Surrogate-model predictions for possibly hypothetical materials (not calculations).

When Ta3Ti5MnPd6Pt4 in F-43m, #216 is calculated with ML-r2SCAN, the energy of the lowest non-ferromagnetic order relative to the ferromagnetic state is -1 meV per magnetic atom. We ran ML-r2SCAN on Sr2Ru2Cu2C in C2/m, #12 and found that its elastic stiffness C13 is 42 GPa. When Zr3GaO in Pnma, #62 is calculated with ML-r2SCAN, the DOS at the Fermi level is 0.521 per eV per atom. When SrB4Se7 in Pmn21 is calculated with ML-r2SCAN, the electron Fröhlich parameter αe is 1.28. When Y5Ga9Te18Se in R3m, #160 (T = 300 K) is calculated with ML-r2SCAN+rVV10, the lattice component of thermal diffusivity is 1.34 mm²/s. We ran ML-r2SCAN on La2RhNi in P21/m and found that its elastic stiffness C33 is 83 GPa. When Ba2HoSbO6 in P21/c, #14 is calculated with ML-r2SCAN, the energy offset between the first and second valence bands is 0.000 eV. When KSbP2S6 in P21, #4 is calculated with ML-r2SCAN, the square of the maximum thickness-mode electromechanical coupling factor is 15.75 %.